Machine-learning estimates for possibly hypothetical materials.

## orthorhombic Mg$_{25}$SnSe$_{27}$ (Imm2, no. 44)
ML-r2SCAN+rVV10 results
CBM effective mass: 0.36 m_0

## AlP(110) contacted by Hf$_{2}$Au
ML-DFT-r2SCAN results
specific interface energy γ$_{i}$: 0.59 J m-2

## cubic YEr$_{3}$NiHg (F$\bar{4}$3m, no. 216)
ML-r2SCAN+rVV10 results
remark: 4f levels left out
predicted energy gap: 0.00 eV

## MnCr3Se6 (R-3)
ML-r2SCAN+rVV10 results
formation enthalpy: -0.81 eV/atom

## amorphous Ge95La5 oxynitride with 37% N
ML-r2SCAN+rVV10 results
remark: a learned potential made the glass
formation energy: -1.22 eV/atom

## amorphous (SiO$_{2}$)$_{0.564}$(TiO$_{2}$)$_{0.331}$(La$_{2}$O$_{3}$)$_{0.105}$
an ML model of a learned potential results
volumetric mass density: 3.59 g cm⁻³

## hexagonal KAgMo$_{6}$S$_{6}$ (P$\bar{6}$, no. 174), (21$\bar{3}$1) face
ML-r2SCAN+D4 results
E$_{surf}$: 0.37 J m-2

## BiGaO$_{3}$/Na$_{0.5}$K$_{0.5}$NbO$_{3}$ interface, coherently strained to (001)-oriented SrTiO$_{3}$
an ML model of a dielectric-dependent hybrid + SOC results
remark: this method failed a lab check
E$_{c}$(K$_{0.5}$Na$_{0.5}$NbO$_{3}$) - E$_{c}$(BiGaO$_{3}$): -0.87 eV

## Ca3AsBr3 (I4132)
ML-r2SCAN+rVV10 results
rigidity modulus: 18.9 GPa

## TePb2SO6 (P-1)
ML-r2SCAN+rVV10 results
predicted energy gap: 3.13 eV

## hexagonal Cs$_{6}$Rb$_{4}$Nb$_{5}$F$_{30}$ (P$\bar{6}$, no. 174)
ML-r2SCAN+U and HSE06 results
high-frequency dielectric constant: 2.19

## Ti2AlC (P63/mmc)
ML-DFT-PBEsol results
intrinsic resistivity at 300 K: 11.2 micro-ohm cm

## orthorhombic SiVO$_{4}$ (Pna2$_{1}$, no. 33)
ML-r2SCAN+U results
B$_{0}$: 95 GPa

## Zn(0001) on LaOCl(001) (matlockite structure)
ML-r2SCAN+rVV10 with HSE06 band edges results
n-type barrier height: 1.71 eV

## amorphous In38Se45Ta17
ML-r2SCAN with HSE06's shift results
remark: a learned potential made the glass; this method failed a lab check
predicted E$_{Tauc}$: 1.23 eV

## orthorhombic ZnCd$_{3}$Te$_{4}$ (Amm2, no. 38)
ML-r2SCAN+rVV10 results
remark: without LO-TO splitting
highest Γ-point phonon frequency: 172 1/cm

## rhombohedral arsenic (R$\bar{3}$m, no. 166), Pt in dilute solid solution
ML-r2SCAN+rVV10 results
solution energy referenced to the solute's elemental chemical potential: 0.01 eV

## β-Ga$_{2}$O$_{3}$(100) contacted by HfSn
ML-r2SCAN with HSE06 band edges results
remark: this method failed a lab check
n-type barrier height: 0.10 eV

## monoclinic Be(C$_{2}$H$_{3}$O$_{2}$)$_{2}$·2H$_{2}$O (C2/c, no. 15), (100) face
ML-r2SCAN+rVV10 results
IP: 6.23 eV

## NbPd3 (Pmmn), (012) surface
ML-DFT-r2SCAN results
vacuum work function: 4.68 eV

## orthorhombic MgZn$_{4}$O$_{5}$ (Cmc2$_{1}$, no. 36), O$_{i}$, under the most favorable growth conditions for the defect
ML-r2SCAN with HSE06 band edges results
remark: further charges may be stable
formation energy with the Fermi level at midgap: 2.82 eV

## monolayer SnSe on PtTe
ML-r2SCAN+rVV10 with HSE06 band edges results
remark: this method failed a lab check
n-type barrier height: 1.23 eV

## Ta4Nb5Ru (P4/mmm), (110) surface
ML-RPBE results
adsorption energy of atomic sulfur at the GGA-RPBE level: -3.18 eV

## triclinic Cs$_{5}$PuHBr$_{5}$Cl$_{7}$ (P$\bar{1}$, no. 2)
ML-DFT-HSE06 results
predicted energy gap: 1.95 eV